{"formula": "Hf24As4S5", "sg": "P-421c, No. 114", "xc": "ML-DFT-r2SCAN", "orientation-averaged linear expansion coefficient α(300 K) [×10⁻⁶ K⁻¹]": 8.3}
{"formula": "Zn2Au8Mg", "sg": "C2/m, No. 12", "xc": "ML-DFT-r2SCAN", "bare plasma frequency ω_pl [eV]": 6.94}
{"formula": "Al45O30.3N24.8 glass", "xc": "ML-r2SCAN+rVV10", "remark": "a learned potential made the glass", "ρ [g/cc]": 3.08}
{"formula": "InTi4Hf", "sg": "C2/m, No. 12", "case": "V_{Hf}^{0}, Hf-rich", "xc": "ML-DFT-r2SCAN", "defect formation energy [eV]": 2.69}
{"formula": "SnTi2", "sg": "P63/mmc, No. 194", "xc": "ML-r2SCAN+rVV10, quasi-harmonic to first order", "mean linear thermal expansion coefficient at 300 K from r2SCAN [×10⁻⁶ K⁻¹]": 9.4}
{"formula": "ZnB2S4O16", "sg": "P21/c, No. 14", "case": "(10-1) facet", "xc": "ML-DFT-r2SCAN", "surface energy γ [J m⁻²]": 0.38}
{"formula": "bilayer CrOI", "xc": "ML-r2SCAN+rVV10", "remark": "this method failed a lab check", "work of separation [J m⁻²]": 0.265}
{"formula": "BiAl0.5Sc0.5O3/Sr0.5Pb0.5Hf0.5Ge0.5O3 on NaTaO3(001)", "xc": "an ML model of a dielectric-dependent hybrid + SOC", "remark": "this method failed a lab check", "conduction band offset ΔE_c (positive if lower in BiAl0.5Sc0.5O3) [eV]": 0.89}
{"formula": "film of AlSi on a-Al2O3, with 2 interfacial O atoms per nm²", "xc": "ML-DFT-r2SCAN", "remark": "a learned potential made the glass", "ideal work of separation with unrelaxed surfaces [J m⁻²]": 2.34}
{"formula": "Ga2Te3", "sg": "P21212", "case": "(010) surface, from the bulk band edges", "xc": "ML-r2SCAN+rVV10", "valence band maximum below the vacuum level [eV]": 5.03}
{"formula": "Bi2ZnSb6Te13", "sg": "P1, No. 1", "case": "(100) facet, from the bulk band edges", "xc": "ML-r2SCAN+rVV10", "valence band maximum below the vacuum level [eV]": 4.75}
{"formula": "RuGdCa2O6", "sg": "Pc, No. 7", "xc": "ML-r2SCAN, with HSE06's ε∞", "ε(0)": 22.3}